Estimates, from a fitted model

# ML-estimated band gap [eV]; ML-estimated highest zone-centre phonon frequency [meV]; ML-estimated incompressibility [GPa]
Sb1.9Bi0.1MoO6 = 2.20, 111, 48.0
Bi14SeO24 = 3.07, 89.1, 58
NaAl4GaS8 = 3.66, 64.7, 36.8
EuGeCu2Te4 = 1.02, 27.3, 39.5
Cd0.98Zn0.02Te = 1.51, 19.4, 41.3
Fe0.85Sn0.15S = 0.72, 48.8, 64
In1.8Bi0.2Se3 = 1.52, 28.4, 34.0
Cs2HgGe3Se8 = 2.17, 39.4, 18.2
KPr3Te5 = 1.20, 20.6, 32.8
Sr3Sb2S7 = 2.06, 44.1, 35.8
AlHg2LiS4 = 2.41, 58.4, 51
Ge0.21Sn0.79O2 = 3.82, 102, 216
Li1.16ZnCu0.84SnS4 = 1.96, 51.1, 55
Na3Ga6ClO10 = 4.43, 101, 75
K3.94Rb0.06Ta2S11 = 2.48, 61.1, 18.3
Eu12SiO20 (I23) = 3.50, 88.2, 135